Learned estimates of DFT results for possibly hypothetical materials.

Task: estimate the ML-DFT (r2SCAN) result for largely disordered Hf₃W in contact with amorphous Al₂O₃, with 7 O/nm² at the interface (remark: a learned potential made the glass).
Answer: ideal work of separation with unrelaxed surfaces 2.75 J/m²

Q: What does ML-DFT (r2SCAN) give for TcZr in contact with amorphous ZrO₂ (remark: a learned potential made the glass)?
A: The ideal work of separation with unrelaxed surfaces is 3.79 J/m².

Q: What does ML-DFT (r2SCAN) give for NbHf on amorphous ZrO2 with 4.5 O/nm² between them (remark: a learned potential made the glass)?
A: The ideal work of separation with unrelaxed surfaces is 3.75 J/m².

Q: What does ML-DFT (r2SCAN) give for crystalline Ru₃Al in contact with amorphous Al₂O₃ (remark: a learned potential made the glass)?
A: The ideal work of separation with unrelaxed surfaces is 1.62 J/m².

Q: What does ML-DFT (r2SCAN) give for Hf₃Sc in contact with amorphous ZrO₂, with 2 O/nm² at the interface (remark: a learned potential made the glass)?
A: The ideal work of separation with unrelaxed surfaces is 4.56 J/m².

Task: estimate the ML-DFT (r2SCAN) result for largely disordered CrMg in contact with amorphous Al₂O₃, with 7 O/nm² at the interface (remark: a learned potential made the glass).
Answer: ideal work of separation with unrelaxed surfaces 2.62 J/m²

Q: What does ML-DFT (r2SCAN) give for SrPb in contact with amorphous HfSiO₄ (remark: a learned potential made the glass)?
A: The ideal work of separation with unrelaxed surfaces is 1.72 J/m².

Q: What does ML-DFT (r2SCAN) give for crystalline W₃MoC₄ in contact with amorphous HfSiO₄, with 7 O/nm² at the interface (remark: a learned potential made the glass)?
A: The ideal work of separation with unrelaxed surfaces is 1.36 J/m².

Task: estimate the ML-DFT (r2SCAN) result for crystalline Ni₃ZrN₄ in contact with amorphous ZrO₂ (remark: a learned potential made the glass).
Answer: ideal work of separation with unrelaxed surfaces 2.07 J/m²

Task: estimate the ML-DFT (r2SCAN) result for crystalline Sc on amorphous Al2O3 with 4.5 O/nm² between them (remark: a learned potential made the glass).
Answer: ideal work of separation with unrelaxed surfaces 3.57 J/m²

Q: What does ML-DFT (r2SCAN) give for Zn₃Mg in contact with amorphous SiO₂ (remark: a learned potential made the glass)?
A: The ideal work of separation with unrelaxed surfaces is 0.79 J/m².

Q: What does ML-DFT (r2SCAN) give for crystalline Ta₃HfC₄ in contact with amorphous ZrO₂, with 7 O/nm² at the interface (remark: a learned potential made the glass)?
A: The ideal work of separation with unrelaxed surfaces is 2.95 J/m².

Q: What does ML-DFT (r2SCAN) give for Zr₃Sn in contact with amorphous SiO₂ (remark: a learned potential made the glass)?
A: The ideal work of separation with unrelaxed surfaces is 1.30 J/m².

Task: estimate the ML-DFT (r2SCAN) result for IrSb in contact with amorphous SiO₂ (remark: a learned potential made the glass).
Answer: ideal work of separation with unrelaxed surfaces 0.04 J/m²

Q: What does ML-DFT (r2SCAN) give for NbV in contact with amorphous SiO₂ (remark: a learned potential made the glass)?
A: The ideal work of separation with unrelaxed surfaces is 2.38 J/m².

Q: What does ML-DFT (r2SCAN) give for Sr₃Ca in contact with amorphous ZrO₂ (remark: a learned potential made the glass)?
A: The ideal work of separation with unrelaxed surfaces is 3.11 J/m².

Task: estimate the ML-DFT (r2SCAN) result for Mg₃Fe in contact with amorphous ZrO₂ (remark: a learned potential made the glass).
Answer: ideal work of separation with unrelaxed surfaces 1.87 J/m²

Q: What does ML-DFT (r2SCAN) give for OsAl in contact with amorphous HfO₂ (remark: a learned potential made the glass)?
A: The ideal work of separation with unrelaxed surfaces is 2.65 J/m².

Q: What does ML-DFT (r2SCAN) give for crystalline CdNb in contact with amorphous HfO₂, with 2 O/nm² at the interface (remark: a learned potential made the glass)?
A: The ideal work of separation with unrelaxed surfaces is 2.71 J/m².

Q: What does ML-DFT (r2SCAN) give for Sb₃Mg in contact with amorphous Al₂O₃ (remark: a learned potential made the glass)?
A: The ideal work of separation with unrelaxed surfaces is 1.15 J/m².

Task: estimate the ML-DFT (r2SCAN) result for Bi3Ba on amorphous Al2O3 (remark: a learned potential made the glass).
Answer: ideal work of separation with unrelaxed surfaces 1.07 J/m²

Task: estimate the ML-DFT (r2SCAN) result for Ni₃In in contact with amorphous HfO₂ (remark: a learned potential made the glass).
Answer: ideal work of separation with unrelaxed surfaces 1.00 J/m²

Task: estimate the ML-DFT (r2SCAN) result for Re3Pd on amorphous ZrO2 (remark: a learned potential made the glass).
Answer: ideal work of separation with unrelaxed surfaces 1.86 J/m²

Task: estimate the ML-DFT (r2SCAN) result for Zr3Os on amorphous HfO2 with 4.5 O/nm² between them (remark: a learned potential made the glass).
Answer: ideal work of separation with unrelaxed surfaces 3.67 J/m²